Calculated results with some random noise added

The Ti_Al-Zr_Al pair in α-Al2O3 was studied in approximate HSE06, where its charge-conserving binding energy for Ti_Al(+1) + Zr_Al(+1) → Ti_Al–Zr_Al(+2) equals -0.61 eV.
Ga replacing a Si atom beside Ga in place of one Si atom in Si-I was studied in approximate HSE06, where its ε(0/-1) referenced to the valence band edge equals 0.7 eV.
A Sb atom occupying a Ge site next to a Ge vacancy in germanium was studied in approximate HSE06, where its -2/-3 thermodynamic level (from VBM) equals 0.17 eV.
Within approximate HSE06, Mg at a Hf site next to Ti on the Hf site in baddeleyite-type HfO2 is found to have a -2/-3 level, VBM-referenced of 4.34 eV.
Within approximate HSE06, Mg on Si's site next to a vacancy of O in alpha-quartz SiO2 (P3221) (remark: the host may rearrange around Mg_Si–v_O(+2); a lower state of Mg_Si–v_O(+2) may be missing; Mg_Si–v_O(+2) may not be converged; the host may rearrange around Mg_Si(+1); a lower state of Mg_Si(+1) may be missing) is found to have a pair binding energy for a Fermi level at the valence band's top of 1.83 eV.
Within approximate HSE06, In substituting for Ga next to a H_i interstitial in wurtzite GaN (P63mc) is found to have a fixed-charge binding energy (q = +1) of 0.43 eV.
Within approximate r2SCAN, C in interstitial configuration in Ru (hcp) is found to have an activation energy for migration (along [0 0 1]) of 1.31 eV.
Within approximate HSE06, the Al_Zn-H_i complex in InGaZnO4 (P2/m) (an ordered alloy) is found to have a binding energy (positive if they attract) (Al_Zn(+1) + H_i(+1) → Al_Zn–H_i(+2)) of -0.64 eV.